Crystal & Symmetry & Case & Method & Remark & Result \\
\hline
Pt$_{5}$Ga$_{3}$/CdSe(0001) & - & - & ML-r2SCAN & - & interfacial energy 0.79 J m-2 \\
cubic AuZn(110)/orthorhombic InGaN$_{2}$(010) [wurtzite (10-10)] interface, lattice match 2 & - & - & ML-r2SCAN+rVV10 with HSE06 band edges & this method failed a lab check & φ$_{Bn}$ 0.23 eV \\
Co$_{2}$Ni$_{5}$Rh$_{5}$ & C2/m & - & ML-r2SCAN & - & predicted E$_{g}$ 0.00 eV \\
Be$_{3}$SiAg$_{6}$Ge$_{2}$Se$_{12}$ & P$\bar{1}$ & temperature: 300 & ML-r2SCAN+rVV10 & - & isotope-pure κ$_{ph}$ at T = 300 K, averaged over directions (BTE, r2SCAN) 0.41 W m-1 K-1 \\
W$_{0.71}$Te$_{0.29}$O$_{2.71}$ glass & - & - & ML-r2SCAN with HSE06's shift & a learned potential made the glass; this method failed a lab check & predicted optical band gap E$_{g}$ from the Tauc plot 3.77 eV \\
Sr$_{3}$Pt$_{2}$Cu & Pnma & - & ML-r2SCAN & - & E$_{f}$ -0.66 eV per atom \\
Ge$_{3}$TiO$_{8}$ & P$\bar{1}$ & O self-interstitial, under the most favorable growth conditions for the defect & ML-r2SCAN with HSE06 band edges & further charges may be stable & energy of defect formation with the Fermi level at the gap centre 4.14 eV \\
Pm-3m Sc3InN(100) on P-4m2 InGaP2(001) [zincblende (100)] & - & - & ML-r2SCAN+rVV10 with HSE06 band edges & this method failed a lab check & φ$_{Bn}$ 0.82 eV \\
Tl(0001)/1L ZrNCl & - & - & ML-r2SCAN+rVV10 with HSE06 band edges & this method failed a lab check & φ$_{Bn}$ 0.10 eV \\
CsK$_{7}$Tl$_{16}$Bi$_{8}$Cl$_{48}$ & Imm2 & - & ML-r2SCAN+rVV10 & - & predicted E$_{g}$ 3.03 eV \\
Si$_{0.67}$Ge$_{0.22}$Al$_{0.11}$O$_{1.945}$ glass & - & - & ML-r2SCAN+rVV10 & a learned potential made the glass & formation energy -2.70 eV per atom \\
RbHPo & Pbca & - & ML-r2SCAN & - & CBM effective mass 0.275 m_0 \\
amorphous La54Al21Nb19P6 oxynitride with 32% N & - & - & ML-r2SCAN with HSE06's shift & a learned potential made the glass; this method failed a lab check & predicted optical band gap E$_{g}$ from the Tauc plot 3.55 eV \\
Zn$_{2}$SnSiN$_{4}$ & Pmn2$_{1}$ & Al incorporated on the Zn sublattice & ML-HSE06 & further charges may be stable & donor level (+/0) above E$_{v}$ 2.53 eV \\
TeCoAu & Pnma & neutral vacancy on the Te sublattice, μ_Te at the Te-rich limit & ML-r2SCAN & - & E$_{f}$ 1.85 eV \\
Sr$_{2}$Y$_{3}$Lu$_{3}$Hf$_{2}$N$_{10}$ & P1 & - & ML-r2SCAN & - & E$_{f}$ -1.82 eV per atom \\